Estimates, from a fitted model

For each compound: ML-estimated lattice constant c [Å]; ML-estimated formation enthalpy per atom [eV per atom]; ML-estimated melting temperature [kelvin]; ML-estimated volume per atom [Å³]
tetragonal sodium dysprosium telluride (NaDyTe4) (P4/nbm, tetragonal) | 8.49 -0.98 1200 31.2
tetragonal praseodymium nickel germanide (PrNiGe3) (I4mm, tetragonal) | 11.16 -0.64 1400 18.45
tetragonal rubidium neodymium tantalum oxide (RbNdTa2O7) (P4/mmm, tetragonal) | 16.80 -3.18 1900 14.86
tetragonal platinum copper oxide (Pt0.21Cu0.79O) (P42/mmc, tetragonal) | 7.13 -0.75 1500 11.06
hexagonal sodium cadmium phosphide (NaCdP) (P63/mmc, hexagonal) | 7.25 -0.45 1100 21.8
tetragonal BaLa0.75Y0.25FeCuO4.95 (P4mm, tetragonal) | 9.41 -2.47 1700 13.17
tetragonal calcium lanthanum chromium oxide (CaLaCrO4) (I4mm, tetragonal) | 14.05 -3.20 2400 12.67
SmWRh4Ge2 (R-3m) | 8.96 -0.65 1800 15.90
rhombohedral Al6AuLa2Si4 (R-3m, rhombohedral) | 30.33 -0.50 1400 20.7
tetragonal CeCu2.2Si0.17Ge1.83 (I4/mmm, tetragonal) | 10.36 -0.53 1500 17.35
hexagonal terbium samarium nickel silicide (Tb1.2Sm0.8Ni0.9Si2.94) (P6/mmm, hexagonal) | 6.72 -0.87 1800 18.78
trigonal potassium tantalum silver selenide (K5Ta6AgSe27) (P31c, trigonal) | 9.84 -0.77 950 27.6
tetragonal H4KN2O2P (P43212, tetragonal) | 8.10 -1.14 690 10.83
rhombohedral cesium osmium manganese fluoride (CsOs0.97Mn0.03F6) (R-3, rhombohedral) | 8.93 -2.33 620 17.65
rhombohedral rubidium chromium fluoride (RbCrF6) (R-3, rhombohedral) | 8.74 -2.58 540 15.46
hexagonal cesium gallium fluoride (Cs10Ga9F25) (P63/mcm, hexagonal) | 10.16 -2.82 820 19.60
tetragonal Co29Cu10Si4Y3 (P4/nmm, tetragonal) | 7.15 -0.21 1400 12.40
rhombohedral titanium nickel oxide (Ti0.78Ni1.22O3) (R-3, rhombohedral) | 11.92 -2.24 2000 10.13
PrRuPSe (P4/nmm) | 9.50 -1.34 1800 20.3
trigonal intermetallic Pt0.96Rh0.04Bi2 (P31m, trigonal) | 6.74 -0.24 940 25.2
BCoTi (I4/mcm) | 3.220 -0.69 2000 10.47
rhombohedral lead bismuth tin telluride (PbBiSnTe4) (R-3m, rhombohedral) | 39.10 -0.30 870 32.7
hexagonal calcium zinc germanide (CaZnGe) (P63mc, hexagonal) | 7.45 -0.52 1300 21.4
hexagonal strontium magnesium silver arsenide (Sr2Mg3Ag9As7) (P-6, hexagonal) | 4.844 -0.40 1200 20.5